Approximate values from a learned model for known or invented materials (not calculations).

According to ML-DFT-r2SCAN, the C49-TiSi2/GaSb(001) interface has an interface energy of 1.06 J/m². According to ML-r2SCAN+rVV10, KGe3P3 [Pbam] has a predicted band gap of 1.37 eV. At the ML-DFT-r2SCAN level, the amorphous SiO2/HfO2 interface modified by an oxide layer of 75 at.% Tc and 25 at.% La on a cation basis (remark: a learned potential made the glass; this method failed a lab check; the HfO2 is largely crystalline) shows a threshold shift of -0.355 V. At the ML-DFT-r2SCAN level, amorphous Zr53Ge38Pt9 oxide (remark: a learned potential made the glass) shows a static dielectric constant of 15.2.